formula, symmetry, method, remark, result
Fd-3m Ge(110) on I-42d CuBSe2(110), -, ML-r2SCAN+rVV10 with HSE06 band edges, -, valence band offset Ev(Ge) − Ev(CuBSe2) 0.88 eV
SrTa2SiTe2O12, P-3, ML-r2SCAN+rVV10, -, predicted energy band gap 3.40 eV
PdGa/Ge(110), -, ML-DFT-r2SCAN, -, interfacial energy σ 0.84 J m⁻²
amorphous CaO on Ge, -, ML-r2SCAN with hybrid band edges, a learned potential made the glass; this method failed a lab check, conduction band discontinuity (CaO minus Ge) 2.00 eV